Approximate values from a learned model for real and hypothetical materials (not simulated directly).

Ca2Ni7P6Ir (Pnma) by ML-r2SCAN meta-GGA => density of states at the Fermi level 0.548 per eV per atom